Values estimated by a neural network (not calculations)

Calculations on amorphous Zr0.73Ge0.27 with ML-r2SCAN (remark: a learned potential made the glass; the modulus is about 15% above a fully relaxed glass's) yield an E of 103 GPa.
With ML-r2SCAN, we obtain for the (10-11) surface of Mg2Ta2C3 (R-3m) a surface energy of 1.7 J/m2.
Calculations on the LaGaxSc1−xO3 (x = 0.25)/KxNa1−xSbO3 (x = 0.5) heterojunction, (001) orientation, at the in-plane lattice constant of KTaO3 with an ML model of a dielectric-dependent hybrid + spin-orbit coupling (remark: this method failed a lab check) yield a valence band offset (LaGa0.25Sc0.75O3 relative to K0.5Na0.5SbO3) of 0.5 eV.
Calculations on amorphous Zr65Mg19Si16 oxide with ML-r²SCAN+rVV10 (remark: a learned potential made the glass) yield an E of 126 GPa.
Calculations on Rh(111) on IrO2(101) (rutile structure) with ML-r²SCAN+rVV10 (remark: this method failed a lab check) yield a work of separation of 2.9 J/m2.
Calculations on Na4P2S6 (C2/m) with an ML model of an optimally tuned hybrid with spin-orbit coupling yield an estimated band gap Eg of 5.0 eV.
Calculations on Cr6O13 (C2/m) with ML-r2SCAN yield a shear modulus of elasticity of 70 GPa.
Calculations on a neutral Fe vacancy in CaFeO2 (P4/mmm) (Fe-rich) with ML-r2SCAN yield a defect formation energy of 0.9 eV.
With ML-r2SCAN, we obtain for LaAuGa (Pnma) a plasma frequency of 3.0 eV.
With ML-r2SCAN, we obtain for a film of Zr2Si on ZnO (000-1) a specific interface energy γi of -4.2 J/m2.
Calculations on Mn8V12FeCo3 (Pm) with ML-r2SCAN yield an estimated band gap Eg of 0.0 eV.
Calculations on RaCN2 (I4/mcm) with ML-r2SCAN (remark: without LO-TO splitting) yield a highest phonon wavenumber at q = 0 (without LO–TO splitting) of 1972 cm⁻¹.
Calculations on a Cl substitutional on O in bodieite (Bi2(SO4)(TeO3)2) with ML-r²SCAN with HSE06 band edges (remark: further charges may be stable) yield an acceptor level (0/−) above Ev of 3.4 eV.
With ML-HSE06, we obtain for a Sc substitutional on Mg in Mg4HfN4 (P-1) (remark: further charges may be stable) a donor level (+/0) above Ev of 2.5 eV.
Calculations on amorphous SiCaOxNy (Si:Ca = 71:29, O:N = 52:48) with ML-r2SCAN (remark: a learned potential made the glass) yield an ε(0) of 9.
With ML-r2SCAN, we obtain for V2LaCo (P4/mmm) a shear modulus of elasticity of 36 GPa.
Calculations on crystalline Nb3HfC4 on amorphous ZrO2 with ML-r2SCAN (remark: a learned potential made the glass; this method failed a lab check) yield an effective work function (EWF) of 4.0 eV.
With ML-r²SCAN with HSE06's shift, we obtain for amorphous In0.84Zn0.1Ga0.06O1.45 (remark: a learned potential made the glass; this method failed a lab check) an estimated Tauc optical gap of 2.0 eV.
With ML-r²SCAN+rVV10, we obtain for Ag3Sn (100) [Pmmn]/PrHg (110) [Pm-3m] (remark: this method failed a lab check) a work of separation of 1.9 J/m2.
With ML-r²SCAN+rVV10, we obtain for the (213) surface plane of ordered In0.25Ga0.75P (I-42m) (from the bulk band edges) a VBM depth below vacuum of 5.4 eV.
With ML-HSE06 + spin-orbit coupling, we obtain for Si/GaAs on GaAs(110) (remark: this method failed a lab check) a conduction band offset (GaAs relative to Si) of 0.4 eV.
With ML-r²SCAN+rVV10, we obtain for AlPaBr6Cl2 (C2) a hole effective mass mp* of 4 m_e.
With ML-r2SCAN, we obtain for bismuth dissolved at low concentration in Ag (Fm-3m) a solution energy relative to the elemental solute of 0.6 eV.
Calculations on Ir (100) [Fm-3m] on a Cu2ZnGeS4 (001) [I-42m] substrate with ML-r²SCAN+rVV10 with HSE06 band edges (remark: this method failed a lab check) yield an Ec − EF at the interface of 0.8 eV.
With ML-r²SCAN+rVV10, we obtain for ZnSnP2 (110) [I-42d]/GdVO4 (100) [I41/amd] (remark: this method failed a lab check) a work of separation of 0.7 J/m2.
With ML-r2SCAN, we obtain for I solute in Ni at 500 K a Gibbs energy of GB segregation of -1.3 eV.
Calculations on the (100) surface plane of Ni5As8 (F-43m) with ML-RPBE yield a RPBE-calculated adsorption energy E_ads for OH of 0.4 eV.
With ML-r2SCAN, we obtain for a film of Be5Au on CdZnTe2 (001) a specific interface energy γi of 0.9 J/m2.
Calculations on Ag (111) in contact with Li3PO4 (110) with ML-r²SCAN+rVV10 (remark: this method failed a lab check) yield a work of separation of 0.4 J/m2.
Calculations on UCdTaN (P4/nmm) with ML-HSE06 yield an estimated band gap Eg of 0.0 eV.
Calculations on LaCd2O2(BO3) (P2/m) with ML-HSE06 yield an estimated band gap Eg of 3.2 eV.
With ML-r2SCAN, we obtain for the (110) surface plane of Fr4KAsWO4F8 (Pmm2) a VBM depth below vacuum of 5.4 eV.